| Compound | Method | n-SBH [eV] |
|---|---|---|
| titanium nitride (001) on a lead(II) oxide (001) substrate | ML-r2SCAN+rVV10 with HSE06 band edges | 0.0 |
| antimony (0001) on a lead(II) oxide (001) substrate | ML-r2SCAN+rVV10 with HSE06 band edges | 1.3 |
| titanium aluminide (101) on a strontium molybdate (112) substrate | ML-r2SCAN+rVV10 with HSE06 band edges | 0.7 |
| vanadium (110) on a diamond-structured carbon (110) substrate | ML-r2SCAN+rVV10 with HSE06 band edges | 4.0 |
| cobalt (0001) on a hafnium silicate (101) substrate | ML-r2SCAN+rVV10 with HSE06 band edges | 3.7 |
| ruthenium (0001) on a calcium tungstate (001) substrate | ML-r2SCAN+rVV10 with HSE06 band edges | 1.5 |
| silver (111) on a potassium bromide (001) substrate | ML-r2SCAN+rVV10 with HSE06 band edges | 2.4 |
| vanadium (110) on a corundum-structured indium oxide (01−12) substrate | ML-r2SCAN+rVV10 with HSE06 band edges | -0.7 |
| tantalum (110) on a lanthanum indate (010) substrate | ML-r2SCAN+rVV10 with HSE06 band edges | 0.9 |
| Pt3Sn (111) on a La-terminated lanthanum oxyorthosilicate (010) substrate | ML-r2SCAN+rVV10 with HSE06 band edges | 3.1 |
| osmium (0001) on a rutile-structured titanium dioxide (101) substrate | ML-r2SCAN+rVV10 with HSE06 band edges | 0.8 |
| Os(0001) on AlPO4(10−12) (berlinite structure) | ML-r2SCAN+rVV10 with HSE06 band edges | 3.1 |
| barium (110) on a zirconium silicate (101) substrate | ML-r2SCAN+rVV10 with HSE06 band edges | 1.5 |
| CuAu(101) on CaZrO3(001) (orthorhombic perovskite structure) | ML-r2SCAN+rVV10 with HSE06 band edges | 2.2 |
| Rh(001) on ZrO2(100) (polar orthorhombic hafnia structure) | ML-r2SCAN+rVV10 with HSE06 band edges | 2.0 |
| silver (111) on a niobium pentoxide (110) substrate | ML-r2SCAN+rVV10 with HSE06 band edges | 1.3 |
| vanadium (110) on a quartz-structured germanium dioxide (0001) substrate | ML-r2SCAN+rVV10 with HSE06 band edges | 0.8 |
| hafnium (0001) on a lithium phosphate (010) substrate | ML-r2SCAN+rVV10 with HSE06 band edges | 3.1 |
| Al(111) on Sr-ended SrHfO3(010) (orthorhombic perovskite structure) | ML-r2SCAN+rVV10 with HSE06 band edges | 1.4 |
| V(110) on BeO(10−10) (wurtzite structure) | ML-r2SCAN+rVV10 with HSE06 band edges | 4.8 |
| titanium aluminide (101) on a tin dioxide (100) substrate | ML-r2SCAN+rVV10 with HSE06 band edges | -0.6 |
| tungsten (110) on a Ca-terminated calcium stannate (010) substrate | ML-r2SCAN+rVV10 with HSE06 band edges | 0.0 |
| cerium (001) on a quartz-structured silica (0001) substrate | ML-r2SCAN+rVV10 with HSE06 band edges | 1.2 |
| gold (001) on an yttrium phosphate (100) substrate | ML-r2SCAN+rVV10 with HSE06 band edges | 4.2 |
| yttrium (0001) on a Sr-terminated strontium zirconate (101) substrate | ML-r2SCAN+rVV10 with HSE06 band edges | 0.7 |
| Co(0001) on BAs(110) (zinc blende structure) | ML-r2SCAN+rVV10 with HSE06 band edges | 1.4 |
| rhenium (0001) on a lithium fluoride (001) substrate | ML-r2SCAN+rVV10 with HSE06 band edges | 6.4 |
| CuZn (110) on a zinc fluoride (110) substrate | ML-r2SCAN+rVV10 with HSE06 band edges | 1.3 |
| Ag(111) on La2SiO5(100) (X1 oxyorthosilicate structure) | ML-r2SCAN+rVV10 with HSE06 band edges | 3.1 |
| thallium (0001) on an yttrium fluoride (001) substrate | ML-r2SCAN+rVV10 with HSE06 band edges | 3.8 |
| ruthenium (0001) on an α-cristobalite-structured silica (101) substrate | ML-r2SCAN+rVV10 with HSE06 band edges | 3.7 |
| zinc (0001) on a lanthanum indate (001) substrate | ML-r2SCAN+rVV10 with HSE06 band edges | 1.4 |